Values estimated by a neural network (not simulated directly).

[ML-r²SCAN+rVV10 with HSE06 band edges] F-43m ScAuSn(110) on Ama2 Sr2SnS4(100), fit 2: valence offset (film less substrate) = 2.64 eV
[ML-DFT-r2SCAN] Zr10Ca2Sr3S10N10 [No. 9]: shear modulus = 47.3 GPa
[ML-DFT-r2SCAN] Ga2Cu2Te3Se(110) slab [No. 5]: surface energy = 0.40 J/m2
[ML-DFT-HSE06] CuBaO2Br [No. 63]: predicted band gap = 2.71 eV
[ML-DFT-r2SCAN] Nb2Ta8Hf [No. 12]: plasma frequency = 5.70 eV
[ML-r²SCAN+rVV10] non-crystalline 40.5Y2O3-47.3MgO-12.2Ta2O5 (mol%) (remark: a learned potential made the glass): formation energy = -3.46 eV/atom
[ML-r²SCAN+rVV10] Cu7Pt3 [No. 166]: energy of formation = -0.13 eV/atom
[ML-HSE06 + spin-orbit coupling] Al0.6875Ga0.3125As0.5P0.5/Al0.375Ga0.625As0.8125P0.125Sb0.0625 interface (substrate: InP(110)) (remark: this method failed a lab check): electron barrier from the first layer into the second = -0.07 eV
[ML-r²SCAN+rVV10] Fm-3m Rb2PtCl6(110) on P-4m2 Ga2AsP(100) [zincblende (110)], fit 3 (remark: this method failed a lab check): work of separation = 0.35 J/m²
[ML-DFT-r2SCAN] TaAl2Co30Si9Ir4(211) slab [No. 12]: adsorption energy of OH by r2SCAN = -1.11 eV
[ML-DFT-r2SCAN] Si8Cu3Ba4Sn2Ge2(001) slab [No. 1]: adsorption energy of CH3 by r2SCAN = 0.34 eV
[ML-r²SCAN with HSE06 band edges] CuSi2N3 [No. 148], Si_N defect (remark: further charges may be stable): transition level above valence band (0/-1) = 2.10 eV
[ML-DFT-r2SCAN] Ag3Si on an Al2O3 substrate (remark: a learned potential made the glass; this method failed a lab check): effective work function = 4.12 eV
[ML-HSE06 + spin-orbit coupling] In0.5Ga0.5As0.5625P0.4375/AlAs0.625Sb0.375 on InP(001) (remark: this method failed a lab check): hole barrier from the first layer into the second = -0.02 eV
[ML-r²SCAN+rVV10] MnCoFe3 [No. 166]: predicted band gap = 0.00 eV
[ML-DFT-r2SCAN] Tb2Sc5SnGe2Pd3 [No. 65]: bulk modulus = 91 GPa
[ML-DFT-HSE06] MgAl2SnO6 [C2/c]: predicted band gap = 4.61 eV
[ML-DFT-HSE06] amorphous Sb19Te81 (remark: a learned potential made the glass): predicted gap without tail states = 1.06 eV
[ML-DFT-HSE06] yttrium fluoroselenide [No. 129], H_i defect (remark: further charges may be stable): transition level above valence band (+1/0) = 1.81 eV
[ML-DFT-r2SCAN] NiSb2 contact on AlGaSb2(001): interface energy = 0.72 J/m²
[ML-DFT-r2SCAN] CrRhPr [No. 186]: shear modulus = 27.5 GPa
[ML-DFT-r2SCAN] SrLa2Ga6 [Cm]: bulk modulus = 59 GPa
[an ML model of a dielectric-dependent hybrid + spin-orbit coupling] β-In0.5Ga1.5O3/β-AlGaO3 on β-In0.25Ga1.75O3(−201) (remark: this method failed a lab check): electron barrier from the first layer into the second = 0.88 eV
[ML-DFT-r2SCAN] amorphous SiO2/HfO2 with a mixed-oxide dipole layer (75% Yb, 25% Al) (remark: a learned potential made the glass; this method failed a lab check; the HfO2 is largely crystalline): threshold shift = -0.186 V